{"compound": "Li₂AlIn₈(102) surface", "space_group": "P4/mmm", "method": "ML-r²SCAN", "surface energy σ [J m-2]": 0.44}
{"compound": "Cu₁₅GaV₄S₂₀(101) surface", "space_group": "P-42m", "method": "ML-r²SCAN", "surface energy σ [J m-2]": 0.57}
{"compound": "Cs₃LiTe₂(01-12) surface", "space_group": "R-3c", "method": "ML-r2SCAN+rVV10", "surface energy σ [J m-2]": 0.24}
{"compound": "Cs₆Ga₂N(311) surface", "space_group": "Fm-3m", "method": "ML-r2SCAN+rVV10", "surface energy σ [J m-2]": 0.15}